# Predictions of a model fitted to DFT for possibly hypothetical materials (not simulated directly)

BeAlON in Pca21, neutral Be vacancy, Be-rich
functional: ML-r²SCAN
E_form: 6.72 eV

LuCo6Ge6 in Amm2, neutral Co vacancy, Co-rich
functional: ML-r²SCAN
E_form: 0.53 eV

Bi12HfO20 in I23, neutral Bi vacancy, Bi-rich
functional: ML-r²SCAN
E_form: 5.45 eV

cubic Pd-In-Al compound PdInAl2 in Fm-3m, neutral missing In atom (v_In), In-rich
functional: ML-r²SCAN
E_form: -0.61 eV

Zn2MgSi2O7 in P-421m, neutral O vacancy, O-rich
functional: ML-r²SCAN
E_form: 5.23 eV

rhombohedral Ti8In3N12 (titanium indium nitride) in R3m, neutral missing N atom (v_N), N-rich
functional: ML-r²SCAN
E_form: 0.48 eV

orthorhombic Zr3AlZn2AsO12 in Pna21, neutral missing O atom (v_O), O-rich
functional: ML-r²SCAN
E_form: 3.14 eV

NbAu in P4/mmm, neutral Au vacancy, Au-rich
functional: ML-r²SCAN
E_form: 2.32 eV

tetragonal NaCu2PSe4 in I-42m, neutral missing Se atom (v_Se), Se-rich
functional: ML-r²SCAN+rVV10
E_form: 1.42 eV

triclinic C17H16OS in P-1, neutral missing S atom (v_S), S-rich
functional: ML-r²SCAN
E_form: 1.10 eV

CrCoP in Pnma, neutral Co vacancy, Co-rich
functional: ML-r²SCAN
E_form: 1.12 eV

orthorhombic ReSn2B4Au in Imm2, neutral missing Au atom (v_Au), Au-rich
functional: ML-r²SCAN
E_form: 0.78 eV